These calculated values have been blurred a little, so none is exact.

For a system consisting of Ge3N4(10-10)/AlAs(110), the approximate r2SCAN+rVV10 with HSE06 band edges conduction band step from AlAs to Ge3N4 is 0.63 eV.
The conduction band step from ZnPtF6 to GdGaO3 for GdGaO3(110)/ZnPtF6(01-12) (remark: 4f levels left out), according to approximate r2SCAN+rVV10 with HSE06 band edges, is 1.35 eV.
Question: For Ag2ZnSiS4(010)/hexagonal Si3N4(0001), what is the conduction band step from Si3N4 to Ag2ZnSiS4 in approximate r2SCAN+rVV10 with HSE06 band edges? Answer: about -2.15 eV.
For NaNO3(0001)/OsSb2(110), the conduction band step from OsSb2 to NaNO3 expected from approximate r2SCAN+rVV10 with HSE06 band edges is 0.9 eV.
Property: conduction band step from Zr3GeO8 to SrO2; system: SrO2(001)/Zr3GeO8(001); approximate r2SCAN+rVV10 with HSE06 band edges value: 0.51 eV.
Q: What is the approximate r2SCAN+rVV10 with HSE06 band edges conduction band step from BaSnO3 to CaNb2O4 for CaNb2O4(100)/BaSnO3(100)? A: about 2.36 eV.
System: PrOBr(001)/CrN(100) (remark: 4f levels left out); functional: approximate r2SCAN+rVV10 with HSE06 band edges; conduction band step from CrN to PrOBr: about 0.24 eV.
Based on approximate r2SCAN+rVV10 with HSE06 band edges, the conduction band step from InAs to ScAlO3 for ScAlO3(001)/InAs(110) is estimated at 3.01 eV.
Our approximate r2SCAN+rVV10 with HSE06 band edges estimate of the conduction band step from CaAgP to LaOBr for LaOBr(001)/CaAgP(10-10) is 0.43 eV.
Question: For WO3(001)/CdP2(100), what is the conduction band step from CdP2 to WO3 in approximate r2SCAN+rVV10 with HSE06 band edges? Answer: about -2.4 eV.
The approximate r2SCAN+rVV10 with HSE06 band edges number for the conduction band step from Al4C3 to CdSe of F-43m CdSe(111)A on R-3m Al4C3(0001) is -1.01 eV.
For rhombohedral InSe(0001)/LaOF(101), we find the approximate r2SCAN+rVV10 with HSE06 band edges conduction band step from LaOF to InSe to be -4.56 eV.
Checked the approximate r2SCAN+rVV10 with HSE06 band edges conduction band step from LaAsTe to ZnS for cubic ZnS(110)/LaAsTe(001) and got 1.10 eV.
